Neural-network predictions for known or invented materials

At the ML-r2SCAN meta-GGA level, tetragonal GaZn$_3$Rh$_4$Ca$_2$ [P-4m2, no. 115] shows a colour CIELAB (L*) of 82.
According to ML-r²SCAN+rVV10 with HSE06 band edges, P$_\text{i}$ in monoclinic AlIn$_2$P$_3$ [Cc, no. 9] (at the allowed chemical potentials that minimize its formation energy) (remark: further charges may be stable) has a formation energy with Fermi level at valence band top (charge +2) of 2.2 eV.
According to ML-r2SCAN meta-GGA, cubic ZrThCa$_2$O$_6$ [Fm-3m, no. 225] has a distance to the next valence band of 0.02 eV.
According to ML-r²SCAN+rVV10 shifted to the HSE06 gap, tetragonal Tl$_2$GeIBr$_3$ [I4mm, no. 107] has an estimated onset above band gap of 0.01 eV.
At the ML-r2SCAN meta-GGA level, tetragonal Al$_5$Sr$_4$Ba [P4/mmm, no. 123] shows an interband ε2 (3 eV) of 6.5.
At the ML-r2SCAN meta-GGA level, tetragonal CaRb$_2$H$_4$ [I4/mmm, no. 139] shows an estimated least direct gap of 3.9 eV.
At the ML-r2SCAN meta-GGA level, tetragonal SnPt$_2$SrGe [P4/nmm, no. 129] shows a permittivity at 633 nm (ε2) of 14.
According to ML-r2SCAN meta-GGA, monoclinic CaSrH$_4$ [P2$_1$/c, no. 14] has a Young's modulus of 67 GPa.
According to ML-r2SCAN meta-GGA, orthorhombic ZnCo$_2$N [Cmcm, no. 63] has a log moment slope with log volume of 1.5.
At the ML-r²SCAN shifted to the HSE06 gap level, monoclinic Sc$_2$S$_3$ (scandium(III) sulfide) [Cm, no. 8] shows a refractive index at 589 nm of 2.9.
At the ML-r2SCAN meta-GGA level, V6GaP2 [P21212] shows a sunlight absorbed by an opaque piece of 39 %.
According to ML-r2SCAN meta-GGA, hexagonal Al$_2$Y$_2$Ba$_5$GeO$_{13}$ [P6$_3$/mmc, no. 194] has a gap slope with pressure of 23 meV/GPa.